{"compound": "(110) ZnNi2Cr2 surface", "space_group": "I4/mmm, No. 139", "method": "ML-RPBE", "OH adsorption energy (RPBE) [eV]": -0.61}
{"compound": "Sr2Ho3Si6Ge4Ir4", "space_group": "P4/mbm, No. 127", "method": "ML-DFT (r2SCAN)", "ΔEf [eV per atom]": -0.83}
{"compound": "Ru2NiSr3O9", "space_group": "P-3m1, No. 164", "method": "ML-r2SCAN+U", "hole effective mass [m_0]": 3.6}
{"compound": "(120) GaBe2PN4 surface", "space_group": "Pmn21, No. 31", "method": "ML-DFT (r2SCAN)", "γ_surf [J/m^2]": 1.80}
{"compound": "IrSi on top of BeTe(001)", "method": "ML-DFT (r2SCAN)", "interface energy [J/m^2]": 1.62}
{"compound": "(111) HgTlAsS3 surface", "space_group": "P-1, No. 2", "method": "an ML model of the study of adsorption in HSE06+D4 (starting from r2SCAN's structures)", "hydrogen adsorption energy E_ads at the HSE06-D4 level [eV]": 0.65}
{"compound": "a-GaGeAsSe (atomic ratio Ga:Ge:As:Se = 10:14:31:45)", "method": "ML-r2SCAN with HSE06's shift", "remark": "a learned potential made the glass; this method failed a lab check", "predicted Tauc gap [eV]": 1.26}
{"compound": "β-W", "system": "dilute Fe dopant", "method": "ML-DFT (r2SCAN)", "ΔH_sol (elemental solute reference) [eV]": 0.68}
{"compound": "FeCuBi", "space_group": "P4/nmm", "system": "(100) surface", "method": "ML-DFT (r2SCAN)", "workfunction [eV]": 4.23}
{"compound": "a-SiAsSeS (atomic ratio Si:As:Se:S = 13:27:49:11)", "method": "ML-r2SCAN+D3", "remark": "a learned potential made the glass", "predicted band gap excluding tail states [eV]": 1.97}
{"compound": "Be solute in Mo at 400 K", "method": "ML-DFT (r2SCAN)", "Gibbs free energy of grain boundary segregation [eV]": -1.35}
{"compound": "(110) GaLiSiSe4 surface", "space_group": "I-4, No. 82", "method": "ML-r2SCAN+rVV10", "ionization energy [eV]": 6.15}
{"compound": "YInO3/CaSnO3 interface, (001) orientation, at the in-plane lattice constant of LSAT", "method": "an ML model of a dielectric-dependent hybrid + spin-orbit coupling", "remark": "this method failed a lab check", "valence band lineup (YInO3 measured from CaSnO3) [eV]": 1.11}
{"compound": "β-AlAgO2", "method": "ML-DFT (r2SCAN)", "remark": "without LO-TO splitting", "highest Γ-point phonon frequency [cm⁻¹]": 836}
{"compound": "(101) PdZn3Y8 surface", "space_group": "Pnma, No. 62", "method": "ML-DFT (r2SCAN)", "γ_surf [J/m^2]": 1.16}
{"compound": "a-Ti–Al–La–O (19.5 at.% Ti, 10.5 at.% Al, 6.1 at.% La and 63.9 at.% O)", "method": "ML-r2SCAN+rVV10", "remark": "a learned potential made the glass", "mass density (ρ) [g/cc]": 4.27}
{"compound": "a-PS4", "method": "ML-DFT (r2SCAN)", "remark": "a learned potential made the glass", "low-frequency dielectric constant": 5.65}
{"compound": "In0.1875Al0.375Ga0.4375P/GaP0.875As0.125 interface, (110) orientation, at the in-plane lattice constant of GaAs", "method": "ML-HSE06 + spin-orbit coupling", "remark": "this method failed a lab check", "valence band lineup (In0.1875Al0.375Ga0.4375P measured from GaAs0.125P0.875) [eV]": -0.32}
{"compound": "PbTi0.5Zr0.5O3/KNbO3 interface, (001) orientation, at the in-plane lattice constant of K0.5Na0.5Nb0.5Sb0.5O3", "method": "an ML model of a dielectric-dependent hybrid + spin-orbit coupling", "remark": "this method failed a lab check", "conduction band lineup (KNbO3 measured from PbZr0.5Ti0.5O3) [eV]": -1.13}
{"compound": "monolayer arsenene on Cu(100)", "method": "ML-r2SCAN+rVV10", "unrelaxed interfacial cleavage energy [J/m^2]": 1.23}
{"compound": "Zr in Ag at 650 K", "method": "ML-DFT (r2SCAN)", "Gibbs free energy of grain boundary segregation [eV]": -0.14}
{"compound": "ZnTe(111)B deposited on CaMg2Sb2(10-11)", "method": "ML-r2SCAN+rVV10 with HSE06 band edges", "valence band lineup (ZnTe measured from CaMg2Sb2) [eV]": -0.62}
{"compound": "(0001) Ga2In2BaSeO9 surface", "space_group": "P63/mmc, No. 194", "system": "from the bulk band edges", "method": "ML-hybrid DFT (HSE06)", "ionization energy [eV]": 5.70}
{"compound": "a-Ta–Hf–B–O (13.4 at.% Ta, 9.8 at.% Hf, 9.5 at.% B and 67.3 at.% O)", "method": "ML-r2SCAN+rVV10", "remark": "a learned potential made the glass", "mass density (ρ) [g/cc]": 6.79}
{"compound": "Ag6Ta3Rb2FrSe12", "space_group": "I222, No. 23", "method": "ML-r2SCAN+rVV10", "ΔEf [eV per atom]": -0.74}
{"compound": "(101) MnC4N6 surface", "space_group": "Pnnm, No. 58", "method": "ML-DFT (r2SCAN)", "γ_surf [J/m^2]": 0.13}
{"compound": "LaAs3S6", "space_group": "P21/m", "method": "ML-DFT (r2SCAN)", "low-frequency dielectric constant": 34.7}
{"compound": "bilayer HfNI", "method": "ML-r2SCAN+rVV10", "remark": "this method failed a lab check", "work of adhesion [J/m^2]": 0.277}
{"compound": "ZnAlCrS4", "space_group": "P3m1", "method": "ML-DFT (r2SCAN)", "κL (avg., isotopically pure, 300 K, r2SCAN-BTE) [W/m·K]": 13.9}
{"compound": "tetragonal YSi2(001)/Ti5Te4(110) stack", "method": "ML-r2SCAN+rVV10", "remark": "this method failed a lab check", "interfacial work of separation [J/m^2]": 0.91}
{"compound": "AcBr3", "space_group": "R-3c, No. 167", "method": "ML-r2SCAN+rVV10", "hole effective mass [m_0]": 2.19}
{"compound": "SrF2(111) with a Re(0001) overlayer", "method": "ML-r2SCAN+rVV10 with HSE06 band edges", "barrier height ΦBn [eV]": 3.38}